A fitted model's guesses for materials that may not exist (not simulated directly)

Sr-Pd-Al compound Sr$_{3}$Pd$_{2}$Al$_{9}$ (Immm, orthorhombic); ML-r²SCAN; interband contribution to ε$_{2}$ at 1 eV: 33.5
Sn$_{6}$CdY$_{8}$As$_{3}$P$_{3}$ (P$\bar{6}$m2, hexagonal); ML-r2SCAN+rVV10; interband contribution to ε$_{2}$ at 1 eV: 19.0
Sc3Ru3CoSb2 (P-62m); ML-r²SCAN; interband contribution to ε$_{2}$ at 1 eV: 22.8
Ti-Zr-Ru-Zn compound TiZrRuZn (F$\bar{4}$3m, cubic); ML-r²SCAN; interband contribution to ε$_{2}$ at 1 eV: 46.0
Mg2CuCd5 (Cmmm); ML-r²SCAN; interband contribution to ε$_{2}$ at 1 eV: 46.1
Ba4La2As3Ir3 (F-43m); ML-r2SCAN+rVV10; interband contribution to ε$_{2}$ at 1 eV: 9.9
ZrFeCoSi$_{2}$ (zirconium iron cobalt silicide) (P$\bar{6}$2m, hexagonal); ML-r²SCAN; interband contribution to ε$_{2}$ at 1 eV: 31.4
Sc-Ru-Bi compound ScRu$_{2}$Bi (Fm$\bar{3}$m, cubic); ML-r²SCAN; interband contribution to ε$_{2}$ at 1 eV: 16.2
Sc-Zr-Zn compound ScZrZn$_{6}$ (P$\bar{6}$m2, hexagonal); ML-r²SCAN; interband contribution to ε$_{2}$ at 1 eV: 37.6
CaMg5Zn2 (Immm); ML-r²SCAN; interband contribution to ε$_{2}$ at 1 eV: 32.2
Nb-Cr-Rh compound Nb$_{2}$Cr$_{3}$Rh (P6$_{3}$/mmc, hexagonal); ML-r²SCAN; interband contribution to ε$_{2}$ at 1 eV: 56
USnIrS3 (C2); ML-r²SCAN; interband contribution to ε$_{2}$ at 1 eV: 11.4
PtMnS$_{2}$ (platinum manganese sulfide) (P6$_{3}$/mmc, hexagonal); ML-r²SCAN; interband contribution to ε$_{2}$ at 1 eV: 18.1
Sr6Ni2Ga (R3m); ML-r2SCAN+rVV10; interband contribution to ε$_{2}$ at 1 eV: 26.5
Y8RhIr3Pd4 (R-3m); ML-r²SCAN; interband contribution to ε$_{2}$ at 1 eV: 27.7
ScAs$_{2}$Se$_{6}$ (R3, rhombohedral); ML-r2SCAN+rVV10; interband contribution to ε$_{2}$ at 1 eV: 4.59
CaCoZnAs (calcium cobalt zinc arsenide) (P4/nmm, tetragonal); ML-r²SCAN; interband contribution to ε$_{2}$ at 1 eV: 28.0
Pr-Pd-In compound Pr$_{2}$Pd$_{2}$In (P4/mbm, tetragonal); ML-r²SCAN; interband contribution to ε$_{2}$ at 1 eV: 35.0
Sc$_{6}$Ni$_{5}$Si (scandium nickel silicide) (Cmmm, orthorhombic); ML-r²SCAN; interband contribution to ε$_{2}$ at 1 eV: 19.1
Sm-Tl-Zn-Ni compound Sm$_{3}$Tl$_{5}$Zn$_{3}$Ni (Pm$\bar{3}$m, cubic); ML-r²SCAN; interband contribution to ε$_{2}$ at 1 eV: 49.4
Ta$_{5}$U$_{6}$Si$_{8}$As$_{4}$ (I4/mmm, tetragonal); ML-r²SCAN; interband contribution to ε$_{2}$ at 1 eV: 35.0
La-Ni-Mg compound La$_{3}$Ni$_{6}$Mg$_{5}$ (I4mm, tetragonal); ML-r²SCAN; interband contribution to ε$_{2}$ at 1 eV: 39.0
Mg-Sr-Rh compound Mg$_{8}$SrRh$_{2}$ (Immm, orthorhombic); ML-r²SCAN; interband contribution to ε$_{2}$ at 1 eV: 34.4
Mg-Ag-Bi compound Mg$_{4}$Ag$_{5}$Bi$_{4}$ (R3m, rhombohedral); ML-r²SCAN; interband contribution to ε$_{2}$ at 1 eV: 13.6